Predictions of a model fitted to DFT for possibly hypothetical materials:

ML-r2SCAN run on Y12Mg2Ag9Pd (space group P4/mmm) finished: bulk over shear modulus = 2.4
ML-r²SCAN+rVV10 run on triclinic C5H8BrIN2OS (space group P-1) finished: bulk over shear modulus = 2.3
ML-r²SCAN+rVV10 run on cubic InHf2Te4 (space group Pn-3) finished: bulk over shear modulus = 1.6
ML-r2SCAN run on BaYZnIn (space group R-3) finished: bulk over shear modulus = 1.8
ML-r2SCAN run on orthorhombic Li3PdTe2 (space group Immm) finished: bulk over shear modulus = 2.3
ML-r²SCAN+rVV10 run on HgSbAs2 (space group I-42d) finished: bulk over shear modulus = 3.9
ML-r2SCAN run on cubic Ir3Ga7 (space group Im-3m) finished: bulk over shear modulus = 3.1
ML-r2SCAN run on tetragonal WNb2Ga2 (space group P4/mbm) finished: bulk over shear modulus = 1.8